Machine-learning estimates, not calculations

Task: estimate the estimated HSE06 result for Bi on Ge's site next to interstitial Cr in alpha-Ge.
Answer: binding energy (positive if they attract) (Bi_Ge(+1) + Cr_i(0) → Bi_Ge–Cr_i(+1)) 0.21 eV